Machine-learning estimates, not calculations

P63/mmc Mg(0001) on Ccce AuSn4(010) by surrogate r²SCAN+rVV10 → work of separation 1.1 J/m²
AlInP2 (100) [zincblende (110)] covered by Cu6Sn5 (100) by surrogate r²SCAN+rVV10 (remark: this method failed a lab check: work of separation) → work of separation 1.2 J/m²
Hf2Te (100) covered by Pt2Si3 (0001) by surrogate r²SCAN+rVV10 → work of separation 2.5 J/m²
Cu3NbS4 (100) covered by LaN (100) by surrogate r²SCAN+rVV10 → work of separation 1.3 J/m²
BaSnF6 (01-12) covered by CdP2 (100) by surrogate r²SCAN+rVV10 → work of separation 0.4 J/m²
B6P (10-11) covered by WC (11-20) by surrogate r²SCAN+rVV10 (remark: this method failed a lab check: work of separation) → work of separation 3.8 J/m²
tetragonal BaTiO3 (110) covered by WSi2 (101) by surrogate r²SCAN+rVV10 (remark: this method failed a lab check: work of separation) → work of separation 1.6 J/m²
cubic La (100) covered by Ru (10-10) by surrogate r²SCAN+rVV10 → work of separation 4 J/m²
Ti5Si3 (10-10) covered by Mo3Ge (100) by surrogate r²SCAN+rVV10 → work of separation 4.3 J/m²
Y (0001) in contact with ZrC (001) by surrogate r²SCAN+rVV10 (remark: this method has passed no lab check, and failed one on pairs that react) → work of separation 2.6 J/m²
HfB2 (0001) covered by HoTl (110) by surrogate r²SCAN+rVV10 → work of separation 3.5 J/m²
I41/amd Sn(110) on F-43m VFeSb(100) by surrogate r²SCAN+rVV10 (remark: this method failed a lab check: work of separation) → work of separation 2.2 J/m²
Rb2S3 (100) covered by Ir2Si (001) by surrogate r²SCAN+rVV10 (remark: this method failed a lab check: work of separation) → work of separation 1.5 J/m²
Pm-3m HoRh(110) on I4/mmm Hf3Te2(001) by surrogate r²SCAN+rVV10 → work of separation 1.1 J/m²
P63/mmc Dy(10-11) on R-3m PtCoO2(01-12) by surrogate r²SCAN+rVV10 → work of separation 4.1 J/m²
Pd4S (001) covered by hexagonal NbN (10-10) by surrogate r²SCAN+rVV10 → work of separation 2 J/m²